Estimates for ideal, clean interfaces

crystal; functional; remark; work of separation [J m⁻²]
P4/mmm MnPt(110) on Fm-3m Co2FeAl(110); ML-r2SCAN+rVV10; -; 4
Pm-3m TiTc(110) on C2/m In2Ge2O7(110); ML-r2SCAN+rVV10; this method failed a lab check: work of separation; 2.8
Pm-3m VTc(100) on P63/mmc Tm(0001); ML-r2SCAN+rVV10; -; 4
film of hexagonal Co(10-11) on Cr3Si(100); ML-r2SCAN+rVV10; -; 4.9